Within ML-r²SCAN+U, Li4Mg2FeClO8 in P-1 is found to have a ΔE to next VB (same spin) of 0.07 eV.
rhombohedral CsK2PuCl6 in R3, #146 was studied in ML-r²SCAN+U+rVV10, where its ΔE to next VB (same spin) equals 0.27 eV.
trigonal KNaOsBr6 in P-31c, #163 was studied in ML-r²SCAN+rVV10, where its ΔE to next VB (same spin) equals 0.01 eV.
CsRb4TlCo4F14 in Imm2 was studied in ML-r²SCAN+U, where its ΔE to next VB (same spin) equals 0.01 eV.
Within ML-r²SCAN+rVV10, tetragonal CuSb2Xe4F20 in I-4, #82 is found to have a ΔE to next VB (same spin) of 0.59 eV.
Within ML-r²SCAN+rVV10, cubic C14H24I12MnN8Nb6 in Fm-3m, #225 is found to have a ΔE to next VB (same spin) of 0.03 eV.
monoclinic GaCr3S5 in C2/m, #12 was studied in ML-r2SCAN meta-GGA, where its ΔE to next VB (same spin) equals 0.17 eV.
Within ML-r²SCAN+U, triclinic TiV15O24 in P1, #1 is found to have a ΔE to next VB (same spin) of 0.02 eV.